# Machine-learning estimates for real and hypothetical materials

ML-r2SCAN run on FeBP glass (atomic ratio Fe:B:P = 64:24:12) (remark: a learned potential made the glass) finished: mass density (ρ) = 6.85 g/cc
ML-HSE06 run on TiLi4Si2O7 (R-3, rhombohedral) finished: predicted band gap = 2.12 eV
ML-RPBE run on (11-20) CoMg2S3O surface (R3, rhombohedral) finished: RPBE ΔE_ads(*H) = -0.44 eV
ML-r2SCAN run on Li3Mo15Se19 (P21/m) finished: modulus of elasticity in shear = 17.9 GPa
ML-r2SCAN run on PdCa2Se (R-3m, rhombohedral) finished: predicted band gap = 0.37 eV
ML-HSE06 run on amorphous Al–Y–Ga–O–N (18.4 at.% Al, 15.4 at.% Y, 9 at.% Ga, 42.9 at.% O and 14.3 at.% N) (remark: a learned potential made the glass) finished: predicted bandgap energy with band tails included = 3.84 eV
ML-r2SCAN run on amorphous Al2O3/GaV interface (remark: a learned potential made the glass) finished: unrelaxed W_sep = 0.71 J/m^2
ML-r2SCAN+rVV10 run on C4H10I3NOPb (P212121) finished: electron band mass = 1.19 m0